These calculated values have been blurred a little, so none is exact.

The ΔEm for migration in the (0 0 1) plane that approximate DFT-HSE06 assigns to Ca migration by the interstitial mechanism in InGaAs2 (P-4m2, ordered zinc-blende, charge +2) is about 1.35 eV.
Property: E_seg relative to the bulk; system: As-doped a-Pt0.50Si0.50/Si contact sample 2 (dopant on Si site 1, layer 1, coordination: 2 Pt + 2 Si); approximate r2SCAN (Ansatz, on VASP's structure, spin orbit: False) value: -0.7 eV.
With the approximate DFT-r2SCAN functional, the upper-bound estimate of the (2 0 -1) in-plane migration energy barrier for vacancy-mediated Zn diffusion on the Al sublattice in θ-Al2O3 (net charge -4) (remark: The guest and the vacancy have formal charges of one sign, so they may repel, and be kept together only by the definition) works out to 2.3 eV.
The value we adopt for the approximate r2SCAN+rVV10 separation work of a hexagonal Zn(0001)/fcc Au(111) junction is 2.02 J/m².
[approximate DFT-r2SCAN] The unrelaxed interfacial separation energy per unit area for crystalline NbTiC2 on amorphous HfSiO4 (remark: a learned potential made the glass) is 0.69 J/m².
For vacancy-mediated Ru diffusion on the W sublattice in W, we find the approximate DFT-r2SCAN solute-vacancy binding energy (positive when binding is favorable) to be about 0.46 eV.
System: S in place of Ge or Si at the interface of Si0.75Ge0.25 on Si(110) (1.19×10¹⁴ per cm²) (remark: the alloy is an ordered stand-in); functional: approximate DFT-HSE06; segregation energy from bulk Si0.75Ge0.25: 0.0 eV.
For Ge on In's site next to Sn on In's site in bixbyite In2O3 (Ia-3), the approximate DFT-HSE06 E_bind (energy released on pairing) for neutral pair from neutral constituents is -1.4 eV.
Estimated E_seg at the most stable site for a solid solution of gallium in nickel at a temperature of 450 K (approximate DFT-r2SCAN): about -0.32 eV.
In this work, the interface segregation energy E_seg with respect to bulk Si for Sb in place of Ge or Si at the interface of Si on Si0.75Ge0.25(001) (1.66×10¹⁴ per cm²) (remark: the alloy is an ordered stand-in) at the approximate DFT-r2SCAN level is 0.0 eV.
Approximate HSE06 + SOC predicts the valence band step from In0.625Al0.375As0.8125P0.1875 to InP for an InP/In0.625Al0.375As0.8125P0.1875 heterostructure grown on InP(110) to be about -0.08 eV.
